According to ML-r2SCAN+rVV10, Rb2HgCd2Te4 [I222, #23] has a total (electronic + ionic) dielectric constant of 12.
At the ML-HSE06 + spin-orbit coupling level, the InAs0.1875P0.8125/In0.1875Ga0.8125Sb heterojunction grown on InP(110) (remark: this method failed a lab check) shows a conduction-band edge of In0.1875Ga0.8125Sb above that of InAs0.1875P0.8125 of 0.4 eV.
According to ML-r2SCAN, Rh2Al2Cu [R-3m, #166] has a predicted Eg of 0.0 eV.
At the ML-r2SCAN level, the (001) facet of SrLa5Cu2 [P4/nbm, #125] shows an electron work function of 2.6 eV.
According to ML-r2SCAN+U, the (11-22) facet of Ba7MgTa32O88 [P312, #149] has a surface energy γ of 1.1 J/m².
At the ML-r2SCAN level, CaMgAu2Ga2 [P-3m1] shows a ħω_p of 6.1 eV.
At the ML-r2SCAN+rVV10 level, CaH21Pd2I9O18 [P-1, #2] shows a conduction-band effective mass of 2.2 m_e.
At the ML-r2SCAN+rVV10 with HSE06 band edges level, P41212 SiO2(001) on Pnma LaFeO3(110) shows a valence-band edge of SiO2 above that of LaFeO3 of -2.2 eV.
According to ML-PBEsol, Hf3Zr9Mn4Ru8 [Pmc21] has a predicted Eg of 0.0 eV.
According to ML-r2SCAN+rVV10 with HSE06 band edges, a film of orthorhombic PbBr2(001) on hexagonal AlN(10-10) has a valence-band edge of PbBr2 above that of AlN of -0.3 eV.
At the ML-r2SCAN level, KDyMo2O8 [P2/c, #13] (for T = 300 K) shows a κL (isotopically pure) of 1.3 W/(m·K).
According to ML-r2SCAN, the (20-1) facet of TlIn5S6 [P21/m, #11] has a valence band maximum below the vacuum level of 5.5 eV.